Formula, Space group, Method, Phonon-limited resistivity at 300 K [μΩ cm]
AlAuCa4, P21/m, ML-r2SCAN, 66
MgPdSc, P-62m, ML-r2SCAN, 65
AsCTi3, Cmcm, ML-r2SCAN, 35
N12Ti6WZr3, C2/m, ML-PBEsol, 62